Pd4 Pt3 Si4 Zn3 in R-3m by ML-r2SCAN → plasma frequency 5.3 eV
Ag4 Co2 Ge14 In4 Sr6 Zr5 in P-6m2 by ML-r2SCAN → plasma frequency 1.9 eV
Ge2 Ir1 Te3 Y3 in P-62m by ML-r2SCAN → plasma frequency 2.4 eV
La1 Mg3 Ni8 in R3m by ML-r2SCAN → plasma frequency 3.0 eV
Nb3VZn5Ge in C2 by ML-r2SCAN → plasma frequency 2.3 eV
YbMgTi16P8 in I4/mmm by ML-r2SCAN → plasma frequency 2.1 eV
Ga5RhPt2 in P-4m2 by ML-r2SCAN → plasma frequency 5.6 eV
SrMg6Zn6 in Immm by ML-r2SCAN → plasma frequency 5.2 eV
La3 Rh1 Zn1 in P31m by ML-r2SCAN → r2SCAN plasma frequency 2.1 eV
Ga2 La8 Mg3 Pt6 in C2 by ML-r2SCAN → plasma frequency 2.0 eV
Au3 Ba7 in P6<sub>3</sub>mc by ML-r2SCAN → plasma frequency 1.4 eV
SrMg7Ni4Bi4Sb2 in Cmcm by ML-r2SCAN → plasma frequency 2.7 eV
Hf1 Mo1 Pd8 Zn2 in Pmmn by ML-r²SCAN, from the Fermi surface → average Drude plasma frequency 3.2 eV
Rh3 Si2 Zn1 in P6/mmm by ML-r2SCAN → plasma frequency 5.6 eV
Au2 Ge2 Y1 in I4/mmm by ML-r2SCAN → plasma frequency 4.9 eV
Ga5 Te8 in F-43m by ML-r2SCAN → plasma frequency 1.7 eV